Properties predicted by machine learning for real and hypothetical materials (not calculations).

At the ML-r²SCAN level, amorphous Ni0.75Ta0.13Fe0.1Sc0.02 (remark: a learned potential made the glass) shows an energy of formation of -0.06 eV/atom.